These calculated values have been blurred a little, so none is exact.

Modelling a lithium interstitial next to a substitutional lithium impurity at the gallium site (Li_i–Li_Ga) in wurtzite GaN (#186) with approximate DFT-HSE06, one finds that the transition level below conduction band (+1/0) is about 3.2 eV.
Density functional theory with approximate DFT-HSE06 puts the energy relative to the main interface site (as an interstitial, in the interior of Si0.75Ge0.25) for the Si0.75Ge0.25/Si(001) heterojunction with O incorporated interstitially at the interface (impurity sheet density 1.69×10¹⁴ cm⁻²) (remark: the alloy is an ordered stand-in; a nearly equal site gives another shift) at about -0.09 eV.
Property: segregation energy per defect; system: a Σ11(113) grain boundary in Co with Si for its tight atom; approximate r2SCAN (Ansatz, mesh ang: 32) value: -0.4 eV.
Property: hole barrier from the first layer into the second; system: the Ga0.25Al0.75As/AlAs heterojunction grown on Al0.75Ga0.25As(001); approximate HSE06 + spin-orbit coupling value: about 0.12 eV.
With approximate DFT-r2SCAN, the binding energy (positive if they attract) (Mg_Si(0) + Zr_Si(0) → Mg_Si–Zr_Si(0)) for a substitutional zirconium impurity at the silicon site next to a substitutional magnesium impurity at the silicon site (ZrSi–MgSi) in low quartz (SiO2) (remark: Mg_Si–Zr_Si(0) has rearranged away from the named sites; the host may rearrange around Mg_Si–Zr_Si(0); the host may rearrange around Mg_Si(0)) is 2.0 eV.
Based on approximate DFT-HSE06, the transition level below conduction band (0/-1) for substitutional magnesium next to substitutional beryllium (MgC–BeC) in diamond (C) is estimated at 3.10 eV.
Going by approximate HSE06 + spin-orbit coupling, the hole barrier from the first layer into the second for the Al0.1875Ga0.8125As0.5Sb0.5/GaSb0.625As0.375 heterojunction grown on InP(001) should be -0.30 eV.
In the approximate DFT-HSE06 description of a hydrogen interstitial next to a substitutional tantalum impurity at the hafnium site (H_i–Ta_Hf) in HfO2 (#29), the metastable transition level below conduction band (+1/0) is about 3.21 eV.
Note that the approximate LDA (Quantum ESPRESSO, on a learned potential's structure) segregation energy per defect for the Ir Σ11(113) grain boundary with S substituted at the tight site in a 3-fold supercell is about -0.24 eV.
